Estimated by a model fitted to DFT

Calculations on a vanadium interstitial next to a fluorine-for-selenium substitution in 2H-tungsten diselenide with ML-predicted HSE06 yield an E_bind (F_Se[0] + vanadium_i[+] → (F_Se-vanadium_i)[+], positive = bound) of 0.88 eV.
Calculations on the Al_In-Sr_In pair in zinc-blende InP with surrogate HSE06 yield a fixed-charge binding energy for Al_In(0) + Sr_In(-1) → Al_In–Sr_In(-1) of 0.1 eV.
Calculations on Al on Hf's site next to interstitial Fe in monoclinic HfO2 with ML-predicted HSE06 yield a pair binding energy at total charge +3 of 1.98 eV.
With surrogate HSE06, we obtain for the first-neighbour pair formed by the Al_Ge substitutional defect and one In atom in place of a host Ge atom in germanium a binding energy of the pair in charge state -1 of -0.27 eV.
Calculations on Mn at an interstitial site immediately neighbouring one Al atom in place of a host Ga atom in wurtzite GaN (P63mc) with estimated HSE06 yield a pair binding energy for a Fermi level at the conduction band's bottom of 0.06 eV.
With ML-HSE06, we obtain for a complex of arsenic replacing a silicon atom and a Be_i interstitial in beta-Si3N4 (P63/m) a binding energy (positive if they attract) (As_Si(+1) + Be_i(+2) → As_Si–Be_i(+3)) of -1.45 eV.
Calculations on interstitial N next to interstitial Na in wurtzite AlN (P63mc) with ML-HSE06 yield a Fermi-level-dependent binding energy at mid-gap of 1.24 eV.
With ML-predicted HSE06, we obtain for Se substituting for S next to Re at a site normally held by W in 2H-WS2 (P63/mmc) a pair binding energy for a Fermi level at mid-gap of -0.11 eV.
Calculations on a nearest-neighbor pair of W in place of one La atom and a Sc_La substitution in hexagonal La2O3 (P-3m1) with ML-HSE06 yield an energy gain upon Sc_La(-1) + W_La(-3) → Sc_La–W_La(-4) of 0.16 eV.
With ML-estimated HSE06, we obtain for the Lu_Sn-Ti_Sn complex in rutile SnO2 (P42/mnm) a neutral complex dissociation energy of 0.55 eV.
With estimated HSE06, we obtain for Cl substituting for Si next to Cr on the C site in 4H-SiC a neutral binding energy of 2.13 eV.
Calculations on the Be-on-In substitution and one Si atom in place of a host In atom side by side in bixbyite In2O3 with ML-predicted HSE06 yield a fixed-charge binding energy for Be_In(+1) + Si_In(+1) → Be_In–Si_In(+2) of 0.76 eV.